β-AlGaO3/β-AlIn0.25Ga0.75O3 heterojunction, pseudomorphic on β-Ga2O3(010)
functional: an ML model of a dielectric-dependent hybrid + SOC
remark: this method failed a lab check
conduction band lineup (second layer measured from the first layer): -0.47 eV